Machine-learning estimates, not calculations

diamond cubic Si (space group Fd-3m), nearest-neighbor Ag<sub>Si</sub>–Ge<sub>Si</sub> pair
functional: ML-DFT-HSE06
remark: shallow levels aren't counted
E<sub>c</sub> − ε(+1/0): 0.95 eV